Surrogate-model predictions

ML-estimated r2SCAN+rVV10 gives a cubic LuIr2(110)/cubic CoSb3(110) stack (remark: this method failed a lab check: work of separation) a work of separation of 3.15 J/m². ML-estimated r2SCAN+rVV10 gives a hexagonal NbAu2(11-20)/tetragonal Si3Ge(110) [diamond structure (100)] stack (remark: this method failed a lab check: work of separation) a work of separation of 2.89 J/m². ML-estimated r2SCAN+rVV10 gives a cubic Co2MnSi(110)/cubic CdO(100) stack (remark: this method failed a lab check: work of separation) a work of separation of 1.55 J/m². ML-estimated r2SCAN+rVV10 predicts that an orthorhombic SrSn(010)/tetragonal TaO2(100) stack has a work of separation of 1.18 J/m². ML-estimated r2SCAN+rVV10 gives zinc blende-structured SiC(110) covered by Ir(001) (remark: this method failed its lab check) a work of separation of 4.43 J/m². ML-estimated r2SCAN+rVV10 predicts that a cubic SrO(100)/monoclinic TiS3(001) stack has a work of separation of 0.47 J/m². ML-estimated r2SCAN+rVV10 predicts that a cubic Cu(110)/trigonal V6C5(0001) stack has a work of separation of 3.81 J/m². ML-estimated r2SCAN+rVV10 predicts that ZrSi2(001) covered by Au(001) (remark: this method has passed no lab check, and failed one on pairs that react) has a work of separation of 2.68 J/m².